Q: What does ML-r2SCAN give for Mg5CoAu6 (Immm, orthorhombic)?
A: The universal anisotropy factor AU is 2.36.

Q: What does ML-r2SCAN give for Li2CdSiO4 (Pmn2_1, orthorhombic)?
A: The universal anisotropy factor AU is 0.236.

Q: What does ML-r2SCAN give for Ta4NbIr5 (P4/mmm, tetragonal)?
A: The universal anisotropy factor AU is 0.70.

Q: What does ML-r2SCAN give for Ba2RhNiZn6 (R-3m)?
A: The universal anisotropy factor AU is 2.61.

Task: estimate the ML-r2SCAN result for BaLaRhO4 (P-1, triclinic).
Answer: universal anisotropy factor AU 0.94

Q: What does ML-r2SCAN give for Ti3TaC4 (P4/n, tetragonal)?
A: The universal anisotropy factor AU is 0.0128.

Task: estimate the ML-r2SCAN result for NdGaAl (P-62m, hexagonal).
Answer: universal anisotropy factor AU 0.42

Task: estimate the ML-r2SCAN+rVV10 result for La2PdAgNb4 (P-4m2, tetragonal).
Answer: universal anisotropy factor AU 1.23

Q: What does ML-r2SCAN give for LaMg (Pm-3m, cubic)?
A: The universal anisotropy factor AU is 2.9.

Q: What does ML-r2SCAN give for SrZn4Al8 (I4/mmm, tetragonal)?
A: The universal anisotropy factor AU is 0.132.

Task: estimate the ML-r2SCAN result for Ti4Fe2Sn (R-3m, rhombohedral).
Answer: universal anisotropy factor AU 1.01

Task: estimate the ML-r2SCAN result for BaCa4Mg2 (Cmmm, orthorhombic).
Answer: universal anisotropy factor AU 3.0